None of the values below was calculated or measured; each is a machine-learned estimate of what the named method would yield. Some random noise has been added.

If you need the minimum segregation energy (interface minus semiconductor interior, at the most favourable site) for a single niobium interstitial at the interface of SiGe(110) with an overlayer of Cr (bcc) (remark: an idealized interface), surrogate r²SCAN gives -1.86 eV.
The predicted segregation energy (dopant energy at the best interface site minus that inside the semiconductor) for a single sulfur atom replacing Si at the plane of contact between RhSi and Si(110) (remark: an idealized interface), using surrogate r²SCAN, is -2.0 eV.
According to surrogate r²SCAN, the relaxed work of separation (cost per unit area of detaching the film, with the impurity on the more favourable face) for the Ni(001)/N-ended TaN(11-21) (ε-TaN structure) stack with 5.7 oxygen atoms per square nanometre between the layers (remark: not checked against measurements) equals 1.8 J m-2.
The surrogate r²SCAN+rVV10 functional places the separation energy per unit area (after relaxation, impurity kept on the side that minimizes the energy) for the Pd(111)/Si₃N₄(10-10) (β-silicon nitride structure) interface after the addition of nitrogen at a coverage of 0.14 ML (remark: this method failed its lab check) at 2.1 J m-2.
With exchange and correlation described by surrogate r²SCAN, the interfacial segregation energy for niobium at an interstitial site in the interfacial region of Pd₃B (relaxed from COD 1511295)/Si(001) (remark: an idealized interface) is -2.49 eV.
With surrogate HSE06, the binding energy (positive if they attract) (between neutral defects) for Sb_Hf–Clᵢ in hafnon (hafnium(IV) silicate) is 5.0 eV.
[surrogate r²SCAN+rVV10] The relaxed separation energy per unit area for Ir(001) on ZnO(10-10) (wurtzite structure) with a sheet density of 1.2e15 carbon atoms per cm² trapped beneath the film (remark: this method failed a lab check: a work of adhesion's change between two substrates) is 1.9 J m-2.
Estimated relaxed separation energy per unit area for Pd(001) on ZrO₂(110) (polar orthorhombic hafnia structure) with silicon impurities at 9.0e14 cm⁻² between them (remark: this method failed a lab check: a work of adhesion's change between two substrates) (surrogate r²SCAN+rVV10): about 1.93 J m-2.
For the N interstitial paired with a substitutional Br dopant (N(i)–Br(Ge)) in diamond-cubic germanium (Fd-3m, cubic), we find the surrogate HSE06 pairing energy for neutral defects (> 0 is attractive) to be about 2.0 eV.
The surrogate r²SCAN+rVV10 functional places the relaxed separation work for the Cr(110)/Na₂O(111) (antifluorite structure) boundary decorated with oxygen at an areal density of 6.7 nm^-2 (remark: this method failed a lab check: a work of adhesion's change between two substrates) at 0.5 J m-2.
The best-site segregation energy for one palladium atom in an interstitial position at an interface site in the Ti₂Cu₃ (relaxed from COD 1525232)/Si(001) stack (remark: an idealized interface), according to surrogate r²SCAN, is about -2.41 eV.
Modelling an interface holding 13.9 atoms/nm² of manganese between Pd(111) and ZnO(10-10) (wurtzite structure) (remark: not checked against measurements) with surrogate r²SCAN, one finds that the work of separation after relaxation is about 2.3 J m-2.
The surrogate r²SCAN dopant segregation energy for interstitial tantalum sitting between the Pb (fcc) film and the Si(111) surface (remark: an idealized interface) is -1.2 eV.
For the E_bind for neutral pair from neutral constituents (energy released on pairing) of F on O's site next to interstitial Ag in MgO (Fm-3m), surrogate HSE06 yields about 0.2 eV.
The surrogate HSE06 value of the interstitial trapping energy for the Ru_i defect bound to the dopant-decorated vacancy Mg3V in diamond-cubic Ge (Fd-3m) (remark: all defects neutral) is 2.0 eV.
